* (001)-oriented LiZnCu6 surface (No. 38): ML-r²SCAN work function 4.02 eV
* Ti2C(110) [Fd-3m] deposited on SnS2(0001) [P-3m1]: ML-r2SCAN+rVV10 (remark: this method failed a lab check) ideal work of separation 4.05 J m⁻²
* CaMoO4 (I41/a), temperature: 300: ML-r²SCAN lattice contribution to the thermal conductivity at 300 K (directional average, single isotope per element, r2SCAN + BTE) 3.5 W/m·K
* Sn7P8N (No. 10), paired P-on-Sn and Sn-on-P antisites, charge: 0: ML-r²SCAN ΔE for site exchange of a nearby atom pair 0.56 eV
* (010)-oriented CaZnSi2Te6 surface (No. 15): ML-r²SCAN surface formation energy 0.21 J m⁻²
* Hg4Te3 (R-3m), (0001) surface: ML-r²SCAN surface formation energy 0.12 J m⁻²
* Li6La2UN6 (P-31m): ML-r²SCAN effective hole mass 1.28 m_e
* Zn0.625Mg0.375S0.9375Te0.0625/Ge0.96875Sn0.03125 on GaAs(110): ML-HSE06+SOC (remark: this method failed a lab check) band offset VBM(first layer) − VBM(second layer) -2.09 eV
* NaYMg2Hf2 (No. 187): ML-r2SCAN+rVV10 heat of formation 0.12 eV/atom
* (100)-oriented Ga2CoAsSe3 surface (No. 1): ML-r²SCAN surface formation energy 0.49 J m⁻²
* Lu2Hf3Zr3F30 (No. 2): ML-r²SCAN effective hole mass 31.5 m_e
* Ca in Cu at 650 K: ML-r²SCAN free energy change per solute atom on segregation from the bulk to grain boundaries -1.36 eV
* Te56W26Ga18 glass: ML-r2SCAN with HSE06's shift (remark: a learned potential made the glass; this method failed a lab check) estimated Tauc gap 1.25 eV
* NaScW2O8 (No. 164): ML-r²SCAN (remark: without LO-TO splitting) maximum zone-center phonon frequency (no LO-TO splitting) 1022 cm-1
* (041)-oriented HoCuGa2 surface (No. 63): ML-r²SCAN work function 3.78 eV
* CrO3 (2L): ML-r2SCAN+rVV10 (remark: this method failed a lab check) W_sep 0.283 J m⁻²